Estimates for ideal, clean interfaces

Compound & Functional & Remark & Work of separation [J/m²] \\
\hline
Fddd TiSi2(001)/I-42d AgInS2(110) junction & ML-r2SCAN+rVV10 & this method failed a lab check: work of separation & 1.39 \\
Imm2 Cu2GeTe3(121) on C2/m SrBi2O4(100) & ML-r2SCAN+rVV10 & this method failed a lab check: work of separation & 0.26 \\
P6/mmm BaAg5(0001) on P-3m1 Ni2In3(0001) & ML-r2SCAN+rVV10 & - & 1.86 \\
P63mc InN(10-10) on Fm-3m BaTe(100) & ML-r2SCAN+rVV10 & - & 0.79 \\
AgMg(110)/ZnTiO3(10−14) interface & ML-r2SCAN+rVV10 & this method failed a lab check: a work of adhesion's change between two substrates & 1.11 \\
Cmcm HfSi2(010)/P63/m Nb3Se4(11-20) junction & ML-r2SCAN+rVV10 & - & 1.83 \\
P63/mmc NiSb(10-10) on Pm-3m SrTl(111) & ML-r2SCAN+rVV10 & - & 1.74 \\
Pm-3m TiTc(111)/Fd-3m Si(111) junction & ML-r2SCAN+rVV10 & this method failed a lab check: work of separation & 4.87 \\
Fm-3m ZrN(100) on P42/mnm SnO2(101) & ML-r2SCAN+rVV10 & this method failed a lab check: work of separation & 2.9 \\
Pm-3m PrCd(110) on P-3m1 Co2AlSi2(01-11) & ML-r2SCAN+rVV10 & - & 2.56 \\
Im-3m Na(110)/I4/mcm Co2B(101) junction & ML-r2SCAN+rVV10 & - & 1.61 \\
Pm-3m HfRu(100)/C2/m Ta2Te3(20-1) junction & ML-r2SCAN+rVV10 & - & 1.95 \\
Fm-3m Ar(100)/Cmce BaSiN2(010) junction & ML-r2SCAN+rVV10 & - & 0.18 \\
Pm-3m Ni3Ge(111) on P-4m2 InGaSb2(100) [zincblende (110)] & ML-r2SCAN+rVV10 & this method failed a lab check: work of separation & 1.9 \\
P213 CoSi(100)/I4/m Nb4N5(001) junction & ML-r2SCAN+rVV10 & - & 2.8 \\
Fm-3m HgF2(111)/Fd-3m Lu2Sn2O7(110) junction & ML-r2SCAN+rVV10 & - & 1.08 \\
C2/m Y2Si2O7(110) on C2/m In2Si2O7(110) & ML-r2SCAN+rVV10 & - & 2 \\
I4/mcm Co2B(101)/P42/mnm SnO2(100) junction & ML-r2SCAN+rVV10 & this method failed a lab check: work of separation & 2.12 \\
I4/mcm CuAl2(110) on P6/mmm HfB2(0001) & ML-r2SCAN+rVV10 & - & 4.02 \\
Pbcn W2C(111) on P63/mmc Mg(10-11) & ML-r2SCAN+rVV10 & - & 3 \\
F-43m AlSb(100) on Fm-3m MgO(100) & ML-r2SCAN+rVV10 & - & 0.74 \\
I-42d CuGaS2(110)/P42/nmc HfO2(100) junction & ML-r2SCAN+rVV10 & - & 1.42 \\
I-42d CdSnAs2(100)/P-4m2 AlInAs2(001) [zincblende (100)] junction & ML-r2SCAN+rVV10 & - & 0.56 \\
I4/mmm ZrAl3(101) on P63/mmc Ti2GaC(0001) & ML-r2SCAN+rVV10 & - & 3.63 \\